Surrogate-model predictions

formula	space group	system	method	result
molybdenite (MoS2)	P63/mmc, hexagonal	silver–calcium defect pair (Ag_Mo–Ca_Mo)	surrogate HSE06	association energy for (Ag_Mo–Ca_Mo) (q = -1) formed from Ag_Mo (q = 0) + Ca_Mo (q = -1) (isolated defects minus complex) 1.13 eV
InGaZnO4	P2/m, monoclinic	arsenic–lithium defect pair (As_Zn–Li_Zn), atomically ordered alloy	ML-estimated HSE06	association energy for (As_Zn–Li_Zn) (q = +2) formed from As_Zn (q = +3) + Li_Zn (q = -1) (isolated defects minus complex) 1.26 eV
4H-SiC	-	sulfur–zinc defect pair (S_C–Zn_Si)	ML-estimated HSE06	association energy for (S_C–Zn_Si) (q = +1) formed from S_C (q = +2) + Zn_Si (q = -1) (isolated defects minus complex) 1.86 eV
monoclinic HfO2	P21/c	Si on O's site next to interstitial Li	surrogate HSE06	association energy for (Si_O–Li_i) (q = +1) formed from Si_O (q = 0) + Li_i (q = +1) (isolated defects minus complex) 0.46 eV
Si2N2O	Cmc21, orthorhombic	gallium–nickel defect pair (Ga_Si–Ni_i)	ML-estimated HSE06	association energy for (Ga_Si–Ni_i) (q = +1) formed from Ga_Si (q = 0) + Ni_i (q = +1) (isolated defects minus complex) 1.54 eV
bixbyite In2O3	-	boron–fluorine defect pair (B_In–F_i)	ML-HSE06	association energy for (B_In–F_i) (q = +1) formed from B_In (q = +1) + F_i (q = 0) (isolated defects minus complex) 0.86 eV
GaN	-	boron–boron defect pair (B_Ga–B_Ga)	estimated HSE06	association energy for (B_Ga–B_Ga) (q = +1) formed from B_Ga (q = 0) + B_Ga (q = +1) (isolated defects minus complex) 0.51 eV
β-Si3N4	-	sulfur–oxygen defect pair (S_N–O_i)	surrogate HSE06	association energy for Fermi energy at mid-gap (isolated defects minus complex) 2.28 eV
HfZrO4	Pc, monoclinic	indium–strontium defect pair (In_Hf–Sr_Hf), atomically ordered alloy	estimated HSE06	association energy for neutral defects (isolated defects minus complex) 0.61 eV
monoclinic ZrO2	P21/c, monoclinic	barium–magnesium defect pair (Ba_Zr–Mg_Zr)	ML-HSE06	association energy for (Ba_Zr–Mg_Zr) (q = 0) formed from Ba_Zr (q = 0) + Mg_Zr (q = 0) (isolated defects minus complex) 1.62 eV
wurtzite AlN	P63mc	Mn on Al's site next to Nb on Al's site	surrogate HSE06	association energy for (Mn_Al–Nb_Al) (q = 0) formed from Mn_Al (q = -1) + Nb_Al (q = +1) (isolated defects minus complex) 0.99 eV
α-Al2O3	R-3c, rhombohedral	germanium–tantalum defect pair (Ge_Al–Ta_Al)	surrogate HSE06	association energy for (Ge_Al–Ta_Al) (q = +1) formed from Ge_Al (q = +1) + Ta_Al (q = 0) (isolated defects minus complex) 1.33 eV
GaP	-	oxygen–oxygen defect pair (O_i–O_i)	estimated HSE06	association energy for Fermi energy at the valence band edge (isolated defects minus complex) 0.47 eV
zinc-blende CdTe	F-43m	B on Cd's site next to W on Cd's site	surrogate HSE06	association energy for Fermi energy at the valence band edge (isolated defects minus complex) -0.34 eV
cubic Sc2O3	-	iron–carbon defect pair (Fe_Sc–C_i)	ML-predicted HSE06	association energy for neutral defects (isolated defects minus complex) 1.52 eV
tetragonal SrTiO3	I4/mcm	Al on Ti's site next to Ge on Sr's site	ML-estimated HSE06	association energy for neutral defects (isolated defects minus complex) 1.82 eV
hexagonal GeO2	-	phosphorus–zinc defect pair (P_Ge–Zn_Ge)	estimated HSE06	association energy for Fermi energy at the conduction band edge (isolated defects minus complex) 1.56 eV
hafnon (HfSiO4)	-	indium–indium defect pair (In_Si–In_Si)	ML-estimated HSE06	association energy for (In_Si–In_Si) (q = -2) formed from In_Si (q = -1) + In_Si (q = -1) (isolated defects minus complex) -0.42 eV
beta-Ga2O3	C2/m, monoclinic	lithium–copper defect pair (Li_Ga–Cu_i)	ML-predicted HSE06	association energy for (Li_Ga–Cu_i) (q = +1) formed from Li_Ga (q = -1) + Cu_i (q = +2) (isolated defects minus complex) 2.34 eV
Si	-	palladium–selenium defect pair (Pd_Si–Se_Si)	estimated HSE06	association energy for neutral defects (isolated defects minus complex) 1.53 eV
CuAu-I ordered InGaAs2	P-4m2	Sc on Ga's site next to interstitial N, an ordered alloy	surrogate HSE06	association energy for (Sc_Ga–N_i) (q = 0) formed from Sc_Ga (q = 0) + N_i (q = 0) (isolated defects minus complex) 0.38 eV
alpha-quartz SiO2	-	magnesium–yttrium defect pair (Mg_Si–Y_Si)	ML-predicted HSE06	association energy for (Mg_Si–Y_Si) (q = -2) formed from Mg_Si (q = -1) + Y_Si (q = -1) (isolated defects minus complex) 0.15 eV
InP	-	scandium–chromium defect pair (Sc_In–Cr_i)	ML-predicted HSE06	association energy for neutral defects (isolated defects minus complex) 0.19 eV
zinc-blende SiGe	-	indium–phosphorus defect pair (In_Ge–P_Si), atomically ordered alloy	estimated HSE06	association energy for neutral defects (isolated defects minus complex) 1.81 eV